According to an ML model of the study of a defect (r2SCAN, against HSE06's band edges), the point defect F<sub>i</sub> in FeGeSi<sub>30</sub> [P1] (remark: further charges may be stable) has a defect formation energy at mid-gap under the most favorable growth conditions of 1.78 eV.

According to ML-r2SCAN with HSE06 band edges, the point defect N<sub>O</sub> in RaBaGe<sub>8</sub>O<sub>18</sub> [Pm] (under the most favorable growth conditions for the defect) (remark: further charges may be stable) has an energy of defect formation with the Fermi level at the gap centre of 2.74 eV.

At the ML model of the study of a defect (r2SCAN, against HSE06's band edges) level, the point defect Mg<sub>In</sub> in In<sub>2</sub>O<sub>3</sub> [Ia-3] (remark: further charges may be stable) shows a defect formation energy at mid-gap under the most favorable growth conditions of 1.63 eV.

At the ML model of the study of a defect (r2SCAN, against HSE06's band edges) level, the point defect Mn<sub>i</sub> in AlBiO<sub>3</sub> [R3c] (remark: further charges may be stable) shows a defect formation energy at mid-gap under the most favorable growth conditions of 2.69 eV.

At the ML-r2SCAN+rVV10 with HSE06 band edges level, the point defect C<sub>As</sub> in CdAs<sub>2</sub> [I4<sub>1</sub>22] (under the most favorable growth conditions for the defect) (remark: further charges may be stable) shows an energy of defect formation with the Fermi level at the gap centre of 3.27 eV.

According to ML-r2SCAN with HSE06 band edges, N on O's site in Ca2TiO4 [Pnma] (in the growth that favours it most) (remark: further charges may be stable) has an energy of defect formation with the Fermi level at the gap centre of 2.20 eV.

According to an ML model of the study of a defect (r2SCAN, against HSE06's band edges, with one trapped carrier's self-interaction removed), Nb on W's site in DyCuW2O8 [P-1] (remark: further charges may be stable) has a defect formation energy at mid-gap under the most favorable growth conditions of 0.07 eV.

According to ML-r2SCAN with HSE06 band edges, the point defect O<sub>i</sub> in A-type Sc<sub>2</sub>O<sub>3</sub> (under the most favorable growth conditions for the defect) (remark: further charges may be stable) has an energy of defect formation with the Fermi level at the gap centre of 1.76 eV.

According to an ML model of the study of a defect (r2SCAN+rVV10, against HSE06's band edges), the point defect N<sub>i</sub> in Bi<sub>4</sub>As<sub>2</sub>S<sub>3</sub> [P-3m1] (remark: further charges may be stable) has a defect formation energy at mid-gap under the most favorable growth conditions of 2.77 eV.

At the ML-r2SCAN with HSE06 band edges level, the point defect N<sub>i</sub> in YGe<sub>3</sub>N<sub>5</sub> [P2<sub>1</sub>] (under the most favorable growth conditions for the defect) (remark: further charges may be stable) shows an energy of defect formation with the Fermi level at the gap centre of 3.60 eV.

At the ML model of the study of a defect (r2SCAN+rVV10, against HSE06's band edges) level, Ni on Al's site in InAl3Sb4 [P-43m] (remark: further charges may be stable) shows a defect formation energy at mid-gap under the most favorable growth conditions of 1.74 eV.

At the ML-r2SCAN+rVV10 with HSE06 band edges level, the point defect Bi<sub>i</sub> in In<sub>3</sub>BiSe<sub>4</sub> [Cc] (under the most favorable growth conditions for the defect) (remark: further charges may be stable) shows an energy of defect formation with the Fermi level at the gap centre of 0.84 eV.

According to ML-r2SCAN with HSE06 band edges, O on N's site in Li6NI3 [Ibca] (in the growth that favours it most) (remark: further charges may be stable) has an energy of defect formation with the Fermi level at the gap centre of 0.04 eV.

At the ML-r2SCAN with HSE06 band edges level, the point defect V<sub>Se</sub> in Mg<sub>5</sub>TeSe<sub>2</sub>S<sub>2</sub> [I-4m2] (under the most favorable growth conditions for the defect) (remark: further charges may be stable) shows an energy of defect formation with the Fermi level at the gap centre of 1.46 eV.

At the ML-r2SCAN+rVV10 with HSE06 band edges level, the point defect F<sub>S</sub> in AgCs<sub>3</sub>S<sub>2</sub> [R-3c] (under the most favorable growth conditions for the defect) (remark: further charges may be stable) shows an energy of defect formation with the Fermi level at the gap centre of 1.52 eV.

According to ML-r2SCAN with HSE06 band edges, the point defect Ta<sub>Mo</sub> in Mo<sub>2</sub>O<sub>11</sub>P<sub>2</sub> [Pnma] (under the most favorable growth conditions for the defect) (remark: further charges may be stable) has an energy of defect formation with the Fermi level at the gap centre of 2.58 eV.

At the ML model of the study of a defect (r2SCAN, against HSE06's band edges) level, P on S's site in CdGa2S4 [C2] (remark: further charges may be stable) shows a defect formation energy at mid-gap under the most favorable growth conditions of 1.21 eV.

At the ML-r2SCAN+rVV10 with HSE06 band edges level, the point defect Te<sub>Sb</sub> in KSb [P2<sub>1</sub>/c] (under the most favorable growth conditions for the defect) (remark: further charges may be stable) shows an energy of defect formation with the Fermi level at the gap centre of 1.17 eV.

According to ML-r2SCAN with HSE06 band edges, the point defect F<sub>Se</sub> in MgCu<sub>2</sub>SiSeS<sub>3</sub> [Cm] (under the most favorable growth conditions for the defect) (remark: further charges may be stable) has an energy of defect formation with the Fermi level at the gap centre of 2.17 eV.

At the ML-r2SCAN with HSE06 band edges level, the point defect Cl<sub>i</sub> in LaGeBO<sub>5</sub> stillwellite [P3<sub>1</sub>] (under the most favorable growth conditions for the defect) (remark: further charges may be stable) shows an energy of defect formation with the Fermi level at the gap centre of 2.65 eV.

According to ML-r2SCAN+rVV10 with HSE06 band edges, the point defect Se<sub>i</sub> in Sb<sub>8</sub>Se<sub>3</sub>Te<sub>9</sub> [P-1] (under the most favorable growth conditions for the defect) (remark: further charges may be stable) has an energy of defect formation with the Fermi level at the gap centre of 1.37 eV.

At the ML-r2SCAN+rVV10 with HSE06 band edges level, the point defect V<sub>Bi</sub> in Bi<sub>4</sub>O<sub>3</sub>Te<sub>3</sub> [Pmc2<sub>1</sub>] (under the most favorable growth conditions for the defect) (remark: further charges may be stable) shows an energy of defect formation with the Fermi level at the gap centre of 0.98 eV.

According to ML-r2SCAN+rVV10 with HSE06 band edges, the point defect Pm<sub>In</sub> in In<sub>2</sub>MoO<sub>10</sub>Te<sub>2</sub> [P2<sub>1</sub>/c] (under the most favorable growth conditions for the defect) (remark: further charges may be stable) has an energy of defect formation with the Fermi level at the gap centre of 0.54 eV.

At the ML-r2SCAN+rVV10 with HSE06 band edges level, the point defect In<sub>Cd</sub> in Cd<sub>4</sub>TeSe<sub>3</sub> [P-43m] (under the most favorable growth conditions for the defect) (remark: further charges may be stable) shows an energy of defect formation with the Fermi level at the gap centre of -0.40 eV.